Machine-learning estimates, not calculations

- rutile SnO2 (P42/mnm), substitutional N on the O site and one Y atom in place of a host Sn atom on neighbouring sites: ML-HSE06 binding energy when E_F lies at mid-gap -0.11 eV
- Si2N2O (Cmc21), nearest-neighbour pair of Ga at a site normally held by O and a single O interstitial: ML-HSE06 (remark: shallow levels aren't counted) transition level for +2/+1 relative to the VBM 1.2 eV
- Y2O3, Co(i)(0), bixbyite: surrogate r2SCAN kinetic barrier to long-range diffusion 0.76 eV
- β-Si3N4, Re on the Si site beside a Ge_Si substitution: ML-HSE06 binding energy for Ge_Si(0) + Re_Si(-2) → Ge_Si–Re_Si(-2) 0.37 eV
- diamond cubic Si, first-neighbour pair formed by Sc occupying one Si site and a single Al atom replacing Si: surrogate HSE06 binding energy evaluated at mid-gap 0.31 eV
- θ-Al2O3, W_Al-V_O pair: surrogate HSE06 complex binding energy, W_Al(+2) + v_O(+2) → W_Al–v_O(+4) -1.55 eV
- fluorite CeO2, nearest-neighbor pair of a Cu atom at an interstitial site and a Zr_Ce substitution: surrogate HSE06 (remark: shallow levels aren't counted) location of ε(+2/+1) above the valence band edge 1.88 eV
- hexagonal La2O3, Cl_O substitution paired with substitutional selenium on the oxygen sublattice: ML-estimated HSE06 fixed-charge binding energy (q = +7) -0.18 eV